- AcVO4 [R3m, no. 160]: ML-r²SCAN static dielectric constant 13.2
- Rb3Ca3Zn2HgBr15 [P21, no. 4]: ML-r2SCAN+rVV10 formation energy -1.70 eV atom⁻¹
- NaEuTlAs2PtS6 [P21, no. 4]: ML-HSE06 high-frequency relative permittivity 6.26
- MgGa2F8 [C2/c, no. 15]: ML-r²SCAN m_h 12.6 m_e